ML estimates for possibly hypothetical materials (not calculations).

Ca₂MgIn₁₂GaAu₁₅ [No. 71]
functional: ML-r2SCAN
maximum plasma energy ħω_p: 5.86 eV

RhAu₅Zn₆ [No. 65]
functional: ML-r2SCAN
maximum plasma energy ħω_p: 7.29 eV

Mg₆Fe₅Ag₂Pd₅ [No. 65]
functional: ML-r2SCAN
maximum plasma energy ħω_p: 4.77 eV

Tm₆IrPt₆Au [No. 148]
functional: ML-r2SCAN
maximum plasma energy ħω_p: 3.53 eV

Nb₂Ru₃Ga [No. 166]
functional: ML-r2SCAN
maximum plasma energy ħω_p: 4.18 eV

Ba2Al12Sn7 [P-3]
functional: ML-r2SCAN
maximum plasma energy ħω_p: 4.16 eV

Ca3AuBi3 [C2/m]
functional: ML-r²SCAN+rVV10
maximum plasma energy ħω_p: 2.28 eV

Al₂Mg₃In₃ [No. 6]
functional: ML-r2SCAN
maximum plasma energy ħω_p: 8.29 eV

Hf₂ZrFe₃PdAs₄ [No. 6]
functional: ML-r2SCAN
maximum plasma energy ħω_p: 1.21 eV

Zn₂InPt₉ [No. 71]
functional: ML-r2SCAN
maximum plasma energy ħω_p: 5.02 eV

Y₂Pt₂Al [No. 194]
functional: ML-r2SCAN
maximum plasma energy ħω_p: 4.62 eV

Y₂Co₄P₃ [No. 119]
functional: ML-r2SCAN
maximum plasma energy ħω_p: 2.40 eV

BaCuIr₂Al₄ [No. 166]
functional: ML-r2SCAN
maximum plasma energy ħω_p: 5.45 eV

La₂MgPd₃Ge₄ [No. 115]
functional: ML-r2SCAN
maximum plasma energy ħω_p: 4.91 eV

Y₃Mg₃IrPtSn [No. 174]
functional: ML-r2SCAN
maximum plasma energy ħω_p: 4.21 eV

ScTi₃As₄ [No. 156]
functional: ML-r2SCAN
maximum plasma energy ħω_p: 2.77 eV

PbSb [No. 2]
functional: ML-r2SCAN
maximum plasma energy ħω_p: 4.44 eV

ScNbN [C2/m]
functional: ML-r2SCAN
maximum plasma energy ħω_p: 3.84 eV

Sr₆La₂Mg₅Si₅W₃ [No. 38]
functional: ML-r2SCAN
maximum plasma energy ħω_p: 2.11 eV

O₂Pd₃As₂ [No. 12]
functional: ML-r2SCAN
maximum plasma energy ħω_p: 3.98 eV

Au₅CdSi [No. 123]
functional: ML-r2SCAN
maximum plasma energy ħω_p: 7.49 eV

Mn₈SbTe₄Se₃ [No. 166]
functional: ML-r²SCAN+rVV10
maximum plasma energy ħω_p: 1.46 eV

Fe₃Co₃Zn₂ [No. 38]
functional: ML-r2SCAN
maximum plasma energy ħω_p: 5.81 eV

Ti₆Be₁₂NbV₄Fe₂ [No. 65]
functional: ML-r2SCAN
maximum plasma energy ħω_p: 2.63 eV